Estimated by a model fitted to DFT

Fm-3m CaF2(111) on Fm-3m TbN(100) | ML-r2SCAN+rVV10 | work of interfacial separation 0.76 J m⁻²
titanium disilicide (010) (Cmcm)/NbRh<sub>3</sub>(100) interface | ML-r2SCAN+rVV10 | work of interfacial separation 4.88 J m⁻²
copper aluminum diselenide (101)/rhombohedral gallium oxide (10-11) interface | ML-r2SCAN+rVV10 | work of interfacial separation 0.83 J m⁻²
iridium oxide (100)/NbAu<sub>2</sub>(11-20) interface | ML-r2SCAN+rVV10 | work of interfacial separation 3.71 J m⁻²
palladium monosilicide (011) with an iridium(001) overlayer | ML-r2SCAN+rVV10 (remark: this method has passed no lab check, and failed one on pairs that react) | work of separation (WoS) 4.43 J m⁻²
Co<sub>2</sub>MnAl(100)/Ru<sub>5</sub>Si<sub>3</sub>(100) interface | ML-r2SCAN+rVV10 | work of interfacial separation 4.65 J m⁻²
NdMg<sub>2</sub>(111)/rhodium(100) interface | ML-r2SCAN+rVV10 | work of interfacial separation 4.21 J m⁻²
TaMoN(001)/RbSmS<sub>2</sub>(10-11) interface | ML-r2SCAN+rVV10 (remark: this method failed a lab check: work of separation) | work of interfacial separation 0.68 J m⁻²
Ti<sub>2</sub>AlN(0001)/terbium(10-10) interface | ML-r2SCAN+rVV10 | work of interfacial separation 2.82 J m⁻²
Fd-3m MgAl2O4(110) on Pm-3m UO3(110) | ML-r2SCAN+rVV10 | work of interfacial separation 2.17 J m⁻²
P4/mmm FePd(101) on P42/mnm MgTa2O6(101) | ML-r2SCAN+rVV10 (remark: this method failed a lab check: work of separation) | work of interfacial separation 1.08 J m⁻²
LaNi<sub>2</sub>(100)/cubic tantalum nitride (100) interface | ML-r2SCAN+rVV10 | work of interfacial separation 2.07 J m⁻²